Rough figures, taken from calculations and perturbed at random

We ran approximate HSE06 on the $\mathrm{Ti_{Hf}}$–$\mathrm{V_{Si}}$ complex in HfSiO$_4$ (hafnium orthosilicate) (space group I4$_1$/amd) (remark: Ti_Hf–v_Si(0) can rearrange into a lower defect; the host may rearrange around Ti_Hf–v_Si(0); Ti_Hf–v_Si can rearrange into a lower defect; v_Si(0) can rearrange into a lower defect; v_Si can rearrange into a lower defect) and found that its binding energy (positive if they attract) (between neutral defects) is 0.68 eV.
When interstitial Ru diffusion in rutile titania (charge state +2) is calculated with approximate r2SCAN (remark: The test that the top is a first-order saddle didn't settle), the migration barrier (along [0 0 1]) is 3.41 eV.
When the $\mathrm{F_{O}}$–$\mathrm{V_{Al}}$ complex in theta-aluminium oxide is calculated with approximate HSE06, the binding energy (positive if they attract) (F_O(+1) + v_Al(-1) → F_O–v_Al(0)) is 1.54 eV.
When the $\mathrm{Ta_{Hf}}$–$\mathrm{H_{i}}$ complex in monoclinic hafnium dioxide (space group P2$_1$/c) is calculated with approximate HSE06, the binding energy (positive if they attract) (Ta_Hf(+1) + H_i(+1) → Ta_Hf–H_i(+2)) is -0.32 eV.
When the $\mathrm{N_{O}}$–$\mathrm{Y_{Ge}}$ complex in alpha-quartz germanium oxide is calculated with approximate HSE06 (remark: N_O–Y_Ge(+3) can rearrange into a lower defect; N_O–Y_Ge(+3) may not be converged; N_O–Y_Ge can rearrange into a lower defect; a lower state of N_O–Y_Ge(+3) may be missing; the host may rearrange around N_O(+2); Y_Ge can rearrange into a lower defect; the host may rearrange around Y_Ge(+1)), the binding energy (positive if they attract) (N_O(+2) + Y_Ge(+1) → N_O–Y_Ge(+3)) is 2.73 eV.
We ran approximate HSE06 on the $\mathrm{Be_{Si}}$–$\mathrm{F_{i}}$ complex in 4H-carborundum (space group P6$_3$mc) (remark: Be_Si–F_i can rearrange into a lower defect) and found that its binding energy (positive if they attract) (Be_Si(-2) + F_i(-1) → Be_Si–F_i(-3)) is -0.93 eV.
We ran approximate HSE06 on the $\mathrm{Al_{Zr}}$–$\mathrm{N_{O}}$ complex in m-zirconium oxide (remark: Al_Zr–N_O(+6) has rearranged away from the named sites; Al_Zr–N_O(+6) may not be converged; the host may rearrange around Al_Zr(+1)) and found that its binding energy (positive if they attract) (Al_Zr(+1) + N_O(+5) → Al_Zr–N_O(+6)) is 3.9 eV.
We ran approximate r2SCAN on interstitial Hf diffusion in ZnTe (zinc telluride) (charge state +2) and found that its migration barrier (in all three dimensions) is 1.01 eV.
We ran approximate HSE06 on the $\mathrm{H_{i}}$–$\mathrm{N_{i}}$ complex in AlN (aluminium nitride) and found that its binding energy (positive if they attract) (between neutral defects) is 3.33 eV.
When Se on P's site next to a vacancy of In in zinc-blende InP (space group F-43m) is calculated with approximate HSE06 (remark: Se_P–v_In can rearrange into a lower defect; v_In can rearrange into a lower defect), the binding energy (positive if they attract) (Se_P(+1) + v_In(-3) → Se_P–v_In(-2)) is 1.34 eV.
When the $\mathrm{F_{N}}$–$\mathrm{H_{i}}$ complex in GaN (gallium(III) nitride) is calculated with approximate HSE06, the binding energy (positive if they attract) (F_N(+2) + H_i(+1) → F_N–H_i(+3)) is -0.52 eV.
We ran approximate HSE06 on the $\mathrm{Bi_{Si}}$–$\mathrm{Cl_{i}}$ complex in Si (elemental silicon) (remark: Bi_Si–Cl_i(+2) is lower with its parts further apart) and found that its binding energy (positive if they attract) (Fermi level at mid-gap) is -0.57 eV.
When the $\mathrm{N_{O}}$–$\mathrm{H_{i}}$ complex in A-lanthanum(III) oxide is calculated with approximate HSE06 (remark: the host may rearrange around N_O–H_i(+2)), the transition level above valence band (+2/0) is 1.63 eV.
When the $\mathrm{Si_{Al}}$–$\mathrm{Si_{Al}}$ complex in rhombohedral lanthanum aluminum oxide is calculated with approximate HSE06, the binding energy (positive if they attract) (between neutral defects) is -0.78 eV.
We ran approximate HSE06 on Hf on Ga's site next to Zn on Ga's site in β-Ga2O3 (space group C2/m) and found that its transition level above valence band (+1/0) is 0.74 eV.
We ran approximate HSE06 on the $\mathrm{C_{Si}}$–$\mathrm{V_{Si}}$ complex in zinc-blende SiGe (an ordered alloy) (remark: C_Si–v_Si(-2) can rearrange into a lower defect; C_Si–v_Si can rearrange into a lower defect; C_Si(0) can rearrange into a lower defect) and found that its binding energy (positive if they attract) (C_Si(0) + v_Si(-2) → C_Si–v_Si(-2)) is 0.08 eV.